Properties predicted by machine learning for known or invented materials (not calculations):

ML-r²SCAN+rVV10 run on F2MgSe2 [P2/c] finished: Debye temperature = 286 K
ML-r²SCAN run on AuLa4 [I41/amd] finished: Debye temperature = 152 K
ML-r²SCAN run on MnNi2Rh5 [I4/mmm] finished: Debye temperature = 454 K
ML-r²SCAN run on PS5Ti4 [C2/m] finished: Debye temperature = 491 K
ML-r²SCAN+rVV10 run on HfZr4O [C2/c] finished: Debye temperature = 341 K
ML-r²SCAN run on SrFe2In2Ge [Cmcm] finished: Debye temperature = 290 K
ML-r²SCAN run on IrNiSiZn [I-42m] finished: Debye temperature = 351 K
ML-r²SCAN+rVV10 run on Mn2RhO6 [C2/m] finished: Debye temperature = 437 K
ML-r²SCAN run on BiLaO2S [Pnma] finished: Debye temperature = 269 K
ML-r²SCAN run on YNiSn3 [Pbcm] finished: Debye temperature = 283 K
ML-r²SCAN run on AgInSe4Zn2 [I41/amd] finished: Debye temperature = 217 K
ML-r²SCAN run on Fr2Se2 [Immm] finished: Debye temperature = 102 K